Machine-learning estimates for possibly hypothetical materials (not simulated directly).

When orthorhombic NaScSnO4 in Pmc2_1 is calculated with ML-DFT (r2SCAN) (remark: without LO-TO splitting), the highest Γ-point phonon frequency is 713 cm^-1.
We ran ML-r²SCAN+U on rhombohedral MnSnF6 in R-3 (remark: without LO-TO splitting) and found that its highest Γ-point phonon frequency is 592 cm^-1.
When MgAlF5 in C2/c is calculated with ML-DFT (r2SCAN) (remark: without LO-TO splitting), the highest Γ-point phonon frequency is 708 cm^-1.
When monoclinic TlTi2Cl7 in P2/c is calculated with ML-r²SCAN+U+rVV10 (remark: without LO-TO splitting), the highest Γ-point phonon frequency is 375 cm^-1.
When hexagonal Ra3Ge(SO4)2(OH)6·3H2O in P6_3/mmc is calculated with ML-DFT (r2SCAN) (remark: without LO-TO splitting), the highest Γ-point phonon frequency is 3759 cm^-1.
We ran ML-DFT (r2SCAN) on CuTa2O6 in P1 (remark: without LO-TO splitting) and found that its highest Γ-point phonon frequency is 899 cm^-1.
We ran ML-r²SCAN+U on orthorhombic KNaAl2O4 in Pna2_1 (remark: without LO-TO splitting) and found that its highest Γ-point phonon frequency is 933 cm^-1.
We ran ML-DFT (r2SCAN) on trigonal Ba15Ta12Au2O47 in P-3m1 (remark: without LO-TO splitting) and found that its highest Γ-point phonon frequency is 880 cm^-1.
We ran ML-DFT (r2SCAN) on cubic Be6MnS8 in Fm-3m (remark: without LO-TO splitting) and found that its highest Γ-point phonon frequency is 545 cm^-1.
We ran ML-r²SCANh on trigonal SrMg2I6 in P-31m (remark: without LO-TO splitting) and found that its highest Γ-point phonon frequency is 235 cm^-1.
When orthorhombic Na4Sr2MnIr in Ibam is calculated with ML-DFT (r2SCAN) (remark: without LO-TO splitting), the highest Γ-point phonon frequency is 224 cm^-1.
We ran ML-DFT (r2SCAN) on tetragonal barium tungstate in I4_1/a (remark: without LO-TO splitting) and found that its highest Γ-point phonon frequency is 931 cm^-1.
When orthorhombic Ba2MgThS5 in Cmc2_1 is calculated with ML-r²SCAN+rVV10 (remark: without LO-TO splitting), the highest Γ-point phonon frequency is 397 cm^-1.
We ran ML-hybrid DFT (HSE06) on tetragonal LiAlSb2 in I-42d (remark: without LO-TO splitting) and found that its highest Γ-point phonon frequency is 344 cm^-1.
When LuO(OH) in P21/m is calculated with ML-DFT (r2SCAN) (remark: without LO-TO splitting), the highest Γ-point phonon frequency is 3775 cm^-1.
When orthorhombic Nb2S5 in Pnma is calculated with ML-r²SCAN+rVV10 (remark: without LO-TO splitting), the highest Γ-point phonon frequency is 487 cm^-1.